Estimates, from a fitted model

Columns: ML-estimated Debye temperature [kelvins]; ML-estimated formation enthalpy [eV/atom]; ML-estimated bulk modulus B [GPa]
TbZnGa: 334 -0.61 76
DyFe4N12: 482 0.04 103
AlS0.075O1.175As: 374 -1.85 61
BaCuAg2: 167 -0.10 41.6
Fm-3m MnCdNi2: 271 -0.15 120
PAg5: 190 0.01 89
Y2Se3 (yttrium sesquiselenide): 246 -2.14 55
SrBi0.34V1.66: 210 -0.11 46.4
EuGePd2: 189 -0.81 88
LuB2C: 545 -0.59 171
Zr2Ni0.41Fe0.59: 237 -0.27 102
InPtS: 275 -0.61 119
MoAs: 440 -0.33 178
CrSiO3: 584 -2.66 102
Cr0.4Ru0.6: 428 0.04 250
GdGaGe: 296 -0.72 78
CuRh2Se3.83Te0.17: 195 -0.44 96
RbSiSe3: 151 -0.93 14.8
KAlSn: 240 -0.26 27.6
P-62m TbAl4Ce: 346 -0.54 81
LaGa4Si2Ir: 328 -0.58 109
Er2Si5Pt3: 332 -0.96 163
CrSmTe3: 210 -1.00 56
KBeBi: 219 -0.22 27.8